ML estimates for possibly hypothetical materials (not calculations).

Calculations on non-crystalline Ta₂O₅–SiO₂–Nb₂O₅ (65.8 mol% Ta₂O₅, 29.1 mol% SiO₂, 5.1 mol% Nb₂O₅) with ML-r²SCAN+rVV10 (remark: a learned potential made the glass) yield an elastic modulus of 85 GPa.

Calculations on iron uranium oxide (FeUO₄) in Pbcn with ML-r²SCAN+U and HSE06 yield an ε_s of 19.8.

With ML-r²SCAN and HSE06, we obtain for TcReV₂Ba₂O₁₄ in C2 an optical dielectric constant of 3.32.

Calculations on non-crystalline Ge₄₅Si₄Te₂₁Se₃₀ (at.%) with ML-r²SCAN with HSE06's shift (remark: a learned potential made the glass; this method failed a lab check) yield a predicted optical band gap (Tauc) of 0.64 eV.